Every entry in this file is a machine-learned estimate of what the listed functional would return, not a calculated or measured result. Some random noise has been added.

Applied to As_N-W_B in h-BN (No. 194), estimated DFT-HSE06 gives the binding energy (neutral pair from neutral constituents, > 0 is attractive) as 2.0 eV.
Based on estimated DFT-HSE06, the complex binding energy for neutral defects (isolated defects minus complex) for P_{Si}-Au_{i} in zinc-blende SiGe (compositionally ordered alloy) is estimated at 0.54 eV.
Result for the Mg_Si–O_Ge center in zinc-blende SiGe (an ordered alloy), estimated DFT-HSE06 level, binding energy (positive if they attract) (between neutral defects): 2.8 eV.
[estimated DFT-HSE06] The binding energy E_b (neutral pair from neutral constituents, positive if bound) for the As–Si complex (As(In)–Si(In)) in bixbyite diindium trioxide is 0.38 eV.
For aluminum in an interstitial position adjacent to copper at the germanium position in zinc-blende Si0.5Ge0.5 (ordered alloy), we find the estimated DFT-HSE06 E_bind for neutral pair from neutral constituents (positive if bound) to be about 3.17 eV.
Note that the estimated DFT-r2SCAN film-substrate work of separation (including relaxation, with the impurity remaining on the surface where it is more stable) for Sr (001) deposited over F impurities at 7.7e14 cm⁻² on Zr-terminated ZrB2 (0001) (remark: not checked against measurements) is about 0.98 J m-2.
For the interface segregation energy for interstitial Na at the plane of contact between Ta2Ni (relaxed from COD 1524530) and Si (100) (remark: an idealized interface), the estimated DFT-r2SCAN value is -0.9 eV.
Estimated DFT-r2SCAN predicts the dopant segregation energy for Ni at an interstitial site at the interface between V3Si and Si (110) (remark: an idealized interface) to be -1.8 eV.
